Estimated by a model fitted to DFT

Within ML-HSE06 hybrid DFT, Sc on In's site next to interstitial vanadium (V, which isn't a vacancy) in bixbyite In2O3 [Ia-3] is found to have a binding energy (Sc_{In}^{×} + vanadium_{i}^{••} ⇌ (Sc_{In}–vanadium_{i})^{••}, > 0 is attractive) of 0.25 eV.
Within surrogate HSE06 hybrid DFT, B replacing Al next to O replacing N in AlN is found to have a binding energy (B_{Al}^{×} + O_{N}′ ⇌ (B_{Al}–O_{N})′, > 0 is attractive) of 0.9 eV.
Cl replacing C next to Cl replacing C in 4H-SiC was studied in surrogate HSE06 hybrid DFT, where its binding energy (Cl_{C}^{•} + Cl_{C}^{••} ⇌ (Cl_{C}–Cl_{C})^{•••}, > 0 is attractive) equals 0.07 eV.
Within ML-HSE06 hybrid DFT, a Bi substitutional next to a Te substitutional in Ge is found to have a binding energy (Bi_{Ge}^{•} + Te_{Ge}^{••} ⇌ (Bi_{Ge}–Te_{Ge})^{•••}, > 0 is attractive) of -0.69 eV.
Within estimated HSE06 hybrid DFT, Be replacing Zn next to an interstitial Mn atom in ZnSe is found to have a binding energy (Fermi energy at mid-gap, > 0 is attractive) of 0.35 eV.
C replacing N next to an interstitial Cr atom in sinoite (Si2N2O) was studied in surrogate HSE06 hybrid DFT, where its binding energy (neutral pair from neutral constituents, > 0 is attractive) equals 2.69 eV.
Cl replacing O next to Te replacing O in ZnO was studied in ML-estimated HSE06 hybrid DFT, where its binding energy (Cl_{O}^{•} + Te_{O}^{×} ⇌ (Cl_{O}–Te_{O})^{•}, > 0 is attractive) equals 0.01 eV.
Within ML-estimated HSE06 hybrid DFT, Al replacing Si next to Zr replacing Si in β-Si3N4 is found to have a binding energy (Fermi energy at the valence band edge, > 0 is attractive) of 0.07 eV.